Estimates, from a fitted model

Columns: ML-estimated formation enthalpy [eV per atom]; ML-estimated isotropic shear modulus [GPa]; ML-estimated indentation hardness [GPa]; ML-estimated Debye characteristic temperature [K]; ML-estimated incompressibility [gigapascals]
EuCoO$_3$, -2.42, 85, 10.4, 441, 177
MgAl$_4$, -0.02, 24.6, 1.46, 401, 65
KCdBr$_3$, -1.48, 9.4, 0.395, 155, 20.2
Ca$_3$SF$_4$, -3.74, 42.5, 2.63, 464, 72
Au$_3$Ge, 0.01, 19.6, 2.17, 146, 125
tantalum monohydride (TaH), -0.18, 82, 7.3, 347, 201
Ag$_3$Te, -0.06, 17.7, 0.64, 160, 65
Ca$_2$PF, -2.40, 35.2, 4.24, 426, 53